About these data: all values are estimated by a machine-learned model of the named method and are neither calculated nor measured. Some random noise has been added.

For Li(110) in contact with HfC(110) across an interface containing magnesium at 1.05 monolayer coverage (remark: this method has passed no lab check, and failed one on pairs that react), ML-estimated r²SCAN+rVV10 gives the interfacial work of separation (both surfaces relaxed, impurity retained by the one that binds it more strongly) as 1.5 J/m2.
Entry for In(101) deposited over an amount of aluminum equivalent to 1.08 ML on 4H-type SiC(11-20) (remark: not checked against measurements): ML-estimated r2SCAN meta-GGA separation energy per unit area (after relaxation, impurity kept on the side that minimizes the energy) = 1.0 J/m2.
Going by ML-estimated r2SCAN meta-GGA, the work of adhesion (energy per area to part the interface into relaxed surfaces, leaving the impurity where the energy is lower) for the Nb(110)/Pb-terminated PbTiO3(100) interface after the addition of boron at 3/4 monolayer coverage (remark: not checked against measurements) should be 1.0 J/m2.
According to ML-estimated r2SCAN meta-GGA, the relaxed separation work (lower of the values for leaving the impurity on the film or on the substrate) for a layer of Bi(0001) on a substrate of Pd2Si(10-11) with 7.8e14 oxygen atoms per square centimetre sandwiched between them (remark: not checked against measurements) equals 0.54 J/m2.
Note that the ML-estimated r2SCAN meta-GGA work of separation after relaxation for the Li(110)/Nb-terminated NbB2(0001) interface after the addition of hydrogen at an areal density of 7.2 nm^-2 (remark: not checked against measurements) is about 1.8 J/m2.
The table lists the ML-estimated r²SCAN+rVV10 separation energy per unit area (after relaxation, impurity kept on the side that minimizes the energy) for an interface holding aluminum at 6.1 atoms per nm² between Au(001) and NaCl(110) (remark: this method failed a lab check: a work of adhesion's change between two substrates) as 0.5 J/m2.
This section concerns Ag(111) on Ta-terminated tungsten carbide-type TaN(10-11) with hydrogen at 7.1 atoms per nm² trapped beneath the film (remark: this method has passed no lab check, and failed one on pairs that react), whose separation energy per unit area (after relaxation, impurity kept on the side that minimizes the energy) in ML-estimated r²SCAN+rVV10 is about 1.5 J/m2.
Estimated relaxed separation work for the Ag(001)/WO2(111) interface after the addition of nitrogen impurities at 1.1e15 cm⁻² (remark: not checked against measurements) (ML-estimated r2SCAN meta-GGA): about 0.63 J/m2.
If ML-estimated r²SCAN+rVV10 is used for Zn(0001) deposited over 11.8 sulfur atoms per square nanometre on rutile-type TiO2(110) (remark: this method failed a lab check: a work of adhesion's change between two substrates), the resulting interfacial work of separation is 0.78 J/m2.
The table lists the ML-estimated r²SCAN+rVV10 work of separation for the In(101)-on-polar orthorhombic hafnia-type HfO2(100) interface carrying oxygen at an areal density of 4.0 nm^-2 (remark: this method failed a lab check: a work of adhesion's change between two substrates) as 1.6 J/m2.
The ML-estimated r2SCAN meta-GGA separation energy per unit area (after relaxation, impurity kept on the side that minimizes the energy) for K(110) deposited over 1.1e15 titanium atoms per square centimetre on WSi2(001) (remark: not checked against measurements) is 0.7 J/m2.
At the ML-estimated r²SCAN+rVV10 level, the interfacial work of separation for TiN(001) on WSi2(001) with a sheet density of 9.7e14 magnesium atoms per cm² between them (remark: this method has passed no lab check, and failed one on pairs that react) is 1.6 J/m2.
For an interface holding hydrogen at a dose of 1.1e15 cm^-2 between Mg(0001) and W-terminated WC(0001) (remark: this method has passed no lab check, and failed one on pairs that react), ML-estimated r²SCAN+rVV10 gives the relaxed work of separation (impurity left on the energetically preferred surface) as about 1.62 J/m2.
